Estimates, from a fitted model

# ML-estimated refractive index n; ML-estimated coefficient of thermal expansion [10⁻⁶/K]
potassium hexabromotitanate(IV) (K2TiBr6) | 2.0, 36.1
Sn0.89Fe0.11O2 | 2.1, 4.7
MgH2SeO5 [C2/c] | 1.6, 15.8
RbRu2AuN2O3 | 2.8, 14.3
Na3ZnSnAsP2 | 3.1, 23.3
Ag6S2ClO8F | 1.8, 19.4
Al2Mg2BaN4 | 2.3, 8.8
WAl3P2C3O17 | 1.6, 7.5
Ce0.84Sm0.16O1.9 | 2.3, 11.3
Ba2Li3FeP2O10 | 1.8, 12.6
Al2Ca2GeH2S8 | 2.2, 12.6
In0.37Y1.63O3 | 1.9, 9.1
K6PdTe2O10 | 1.8, 23.5
Ba2SeO4 [Fddd] | 1.8, 19.8
NaBSi3Se8 | 2.4, 15.7
RbN0.9Cs0.1C3F5 | 1.4, 34.9